Crystal; Symmetry; Theory; r.m.s. Fermi speed [×10⁵ m/s]
InRuRhGa; F-43m; ML-r2SCAN meta-GGA; 8
Hf6Mg3In15Pd; Cm; ML-r2SCAN meta-GGA; 5.0
Y3MgHf; P2_1/m; ML-r2SCAN meta-GGA; 2.0
NbPt4Al8; I4/mmm; ML-r2SCAN meta-GGA; 5.7
BaY2MnN4; P-6; ML-r2SCAN meta-GGA; 3.0
WPd2Pt; P4mm; ML-r2SCAN meta-GGA; 5.8
Re2In3Zn; P4/mmm; ML-r2SCAN meta-GGA; 5.1
Ca27Yb2Sn2Pd3; P2/c; ML-r2SCAN meta-GGA; 2.3
Nd2TiAgPt12; P4/mmm; ML-r2SCAN meta-GGA; 3.5
Ir4ZnTe3; Pmmm; ML-r2SCAN meta-GGA; 5.3
Zr2PdPt; Amm2; ML-r2SCAN meta-GGA; 4.4
Ti4Rh5Cu; P4/mmm; ML-r2SCAN meta-GGA; 3.2